compound  space group  system  functional  remark  result
HfGeSe  I4/mmm  -  ML-r2SCAN+rVV10  -  estimated band-gap energy 0.0 eV
(101) Zn2MgO3 surface  Immm  from the bulk band edges  ML-DFT-HSE06  -  ionization potential (IP) 5.8 eV
Hf4Na8Te3S9  R-3m  -  ML-DFT-r2SCAN  -  directionally averaged lattice thermal conductivity κ_l at room temperature for a monoisotopic composition (Peierls–Boltzmann equation, r2SCAN) 1.7 W m-1 K-1
NiTe4O12  P1  -  ML-DFT-r2SCAN  -  formation enthalpy -1.0 eV per atom
Al2V2C  R-3m  -  ML-DFT-r2SCAN  -  shear modulus 104 GPa
Ca2GdNbO6  P21  -  ML-DFT-r2SCAN  -  shear modulus 69 GPa
germanium nitride (Ge3N4)  P63/m  oxygen on the nitrogen site (ON)  ML-DFT-HSE06  further charges may be stable  transition level ε(0/+) measured from the VBM 3.3 eV
Y3ZnP3Te  I-43m  -  ML-DFT-r2SCAN  -  bulk modulus K 75 GPa
(001) Tb4LiS surface  P4/mcc  -  ML-DFT-r2SCAN  -  E_vac − E_F 3.1 eV
WHfBaN4  P-3c1  -  ML-DFT-r2SCAN  -  electron effective mass 1.1 mₑ
TiCr2O8  C2/m  -  ML-r2SCAN+rVV10  -  hole mass 3 mₑ
Sc3FeC4/F-terminated diamond (001) stack  -  -  ML-r2SCAN with HSE06 band edges  this method failed a lab check  Schottky barrier Φ_n 0.8 eV
ZnSe/Cd0.5625Zn0.4375S, strained to InP (001)  -  -  ML-HSE06 + spin-orbit coupling  this method failed a lab check  ΔE_v (first layer relative to the second layer) 0.6 eV
Bi2As2O5S  P-1  -  ML-DFT-r2SCAN  -  electron effective mass 0.6 mₑ
AlSc2Lu3F18  P21  -  ML-DD-RSH-CAM with spin-orbit coupling  -  estimated band-gap energy 11.3 eV
NbAs (103)/La2SiO5 (10-1) contact  -  -  ML-r2SCAN+rVV10 with HSE06 band edges  this method failed a lab check  Schottky barrier Φ_n 3.0 eV
amorphous Si47Co46Zr7 oxide  -  -  ML-r2SCAN+rVV10  a learned potential made the glass  energy of formation ΔE_f -2.6 eV per atom
Ca2MnAlS5  Cmc21  Al on Mn's site  ML-r2SCAN with HSE06 band edges  further charges may be stable  transition level ε(−/0) measured from the VBM 1.0 eV
crystalline Zr3AlC4 on an amorphous HfO2 substrate, with 4.5 interfacial O atoms per nm²  -  -  ML-DFT-r2SCAN  a learned potential made the glass; this method failed a lab check  gate electrode EWF 3.5 eV
amorphous As34Sb21Se45  -  -  ML-DFT-r2SCAN  a learned potential made the glass  dielectric constant κ (static) 18
LaSc0.25Al0.75O3/LaScO3, strained to AgTaO3 (001)  -  -  an ML model of a dielectric-dependent hybrid + spin-orbit coupling  this method failed a lab check  ΔE_v (first layer relative to the second layer) 0.0 eV
C2/c Cu6Sn5(110) on P-3m1 CaMg2Sb2(10-11)  -  -  ML-r2SCAN+rVV10 with HSE06 band edges  this method failed a lab check  Schottky barrier Φ_n 0.8 eV
Zr5GaBi3  P63/mcm  Zr migration by the interstitial mechanism, path: the easiest  ML-r2SCAN on a learned potential's paths  -  barrier height for migration 0.8 eV
AlCa2SbO6  I4/m  fluorine on the oxygen site (FO)  ML-r2SCAN with HSE06 band edges  further charges may be stable  transition level ε(−/0) measured from the VBM 4.3 eV